Formula; Method; Remark; Effective workfunction Φ_eff [eV]
IrCr/amorphous HfSiO4 interface; ML-r2SCAN; "a learned potential made the glass; this method failed a lab check"; 4.7
crystalline Zr3Tl/amorphous Al2O3 interface, with 4.5 interfacial O atoms per nm²; ML-r2SCAN; "a learned potential made the glass; this method failed a lab check"; 3.7
RhZn on amorphous HfO2 with 4.5 O/nm² between them; ML-r2SCAN; "a learned potential made the glass; this method failed a lab check"; 5.0
largely disordered W3Ba/amorphous HfO2 interface, with 4.5 interfacial O atoms per nm²; ML-r2SCAN; "a learned potential made the glass; this method failed a lab check"; 3.3
crystalline HfYN2/amorphous Al2O3 interface, with 7 interfacial O atoms per nm²; ML-r2SCAN; "a learned potential made the glass; this method failed a lab check"; 4.3
crystalline AuNb/amorphous ZrO2 interface; ML-r2SCAN; "a learned potential made the glass; this method failed a lab check"; 3.9
Au3Zr/amorphous HfO2 interface; ML-r2SCAN; "a learned potential made the glass; this method failed a lab check"; 3.9
HfW/amorphous HfO2 interface; ML-r2SCAN; "a learned potential made the glass; this method failed a lab check"; 3.5
largely disordered NiSr/amorphous ZrO2 interface; ML-r2SCAN; "a learned potential made the glass; this method failed a lab check"; 3.5
TlW/amorphous HfSiO4 interface, with 4.5 interfacial O atoms per nm²; ML-r2SCAN; "a learned potential made the glass; this method failed a lab check"; 4.7
Zn3Ta/amorphous HfO2 interface; ML-r2SCAN; "a learned potential made the glass; this method failed a lab check"; 3.8
crystalline Ta3CuC4 on amorphous HfO2 with 4.5 O/nm² between them; ML-r2SCAN; "a learned potential made the glass; this method failed a lab check"; 4.0
largely disordered AgAl/amorphous Al2O3 interface; ML-r2SCAN; "a learned potential made the glass; this method failed a lab check"; 3.7
GaTi/amorphous Al2O3 interface; ML-r2SCAN; "a learned potential made the glass; this method failed a lab check"; 4.0
OsC/amorphous HfO2 interface; ML-r2SCAN; "a learned potential made the glass; this method failed a lab check"; 4.4
largely disordered Hf3Ru/amorphous Al2O3 interface; ML-r2SCAN; "a learned potential made the glass; this method failed a lab check"; 3.7
Al3Ti/amorphous HfSiO4 interface; ML-r2SCAN; "a learned potential made the glass; this method failed a lab check"; 3.9
Pd3Y on amorphous ZrO2; ML-r2SCAN; "a learned potential made the glass; this method failed a lab check"; 4.2
Be3Si/amorphous Al2O3 interface; ML-r2SCAN; "a learned potential made the glass; this method failed a lab check"; 3.6
InTc/amorphous HfSiO4 interface; ML-r2SCAN; "a learned potential made the glass; this method failed a lab check"; 4.3
crystalline Mo3Ta/amorphous SiO2 interface; ML-r2SCAN; "a learned potential made the glass; this method failed a lab check"; 4.1
In3Al/amorphous SiO2 interface; ML-r2SCAN; "a learned potential made the glass; this method failed a lab check"; 4.0
Sc3Mo/amorphous ZrO2 interface; ML-r2SCAN; "a learned potential made the glass; this method failed a lab check"; 3.6
crystalline Zr/amorphous HfSiO4 interface, with 7 interfacial O atoms per nm²; ML-r2SCAN; "a learned potential made the glass; this method failed a lab check"; 3.9
crystalline TcW/amorphous ZrO2 interface; ML-r2SCAN; "a learned potential made the glass; this method failed a lab check"; 4.1
crystalline MgNb/amorphous HfO2 interface, with 7 interfacial O atoms per nm²; ML-r2SCAN; "a learned potential made the glass; this method failed a lab check"; 3.4
Bi3Ta on amorphous SiO2; ML-r2SCAN; "a learned potential made the glass; this method failed a lab check"; 4.1
largely disordered Tl/amorphous Al2O3 interface; ML-r2SCAN; "a learned potential made the glass; this method failed a lab check"; 3.8
largely disordered Zn/amorphous HfO2 interface; ML-r2SCAN; "a learned potential made the glass; this method failed a lab check"; 3.9
crystalline NbTaC2 on amorphous SiO2; ML-r2SCAN; "a learned potential made the glass; this method failed a lab check"; 4.0
TaSn/amorphous Al2O3 interface; ML-r2SCAN; "a learned potential made the glass; this method failed a lab check"; 4.5
LaRu/amorphous SiO2 interface; ML-r2SCAN; "a learned potential made the glass; this method failed a lab check"; 3.0